A fitted model's guesses for known or invented materials

Calculations on La2Si2O7 (space group Pnma) with ML-r2SCAN yield a widest phonon gap of 171 cm-1.
With ML-r2SCAN, we obtain for Zr3TaGaC3 (zirconium tantalum gallium carbide) (space group P6_3/mmc) a widest phonon gap of 203 cm-1.
Calculations on BaSr7Nb8O28 (space group P-4b2) with ML-r2SCAN yield a widest phonon gap of 65 cm-1.
With ML-r2SCAN, we obtain for Sn3As4 (tin arsenide) (space group Cm) a widest phonon gap of 6 cm-1.
Calculations on Ra2RhZrO6 (radium rhodium zirconium oxide) (space group P2_1/c) with ML-r2SCAN yield a widest phonon gap of 102 cm-1.
With ML-r2SCAN, we obtain for ZnBa3O4 (space group Cmmm) a widest phonon gap of 40 cm-1.
With ML-r2SCAN+U, we obtain for Cu2Ni5O8 (copper nickel oxide) (space group P4/mnc) a widest phonon gap of 7 cm-1.
Calculations on ordered MnTe0.5Se0.5 (space group I-42d) with ML-r2SCAN+rVV10 yield a widest phonon gap of 23 cm-1.
With ML-r2SCAN+rVV10, we obtain for CaAl2Fe4Se8 (calcium aluminum iron selenide) (space group C2/c) a widest phonon gap of 59 cm-1.
Calculations on Sn(HSO4)2 (space group P2_1/c) with ML-r2SCAN+U yield a widest phonon gap of 1869 cm-1.
With ML-r2SCAN, we obtain for K3LaO3 (potassium lanthanum oxide) (space group Imma) a widest phonon gap of 9 cm-1.
With ML-r2SCAN, we obtain for Cs8ZnIn10 intermetallic (space group P4/nnc) a widest phonon gap of 31 cm-1.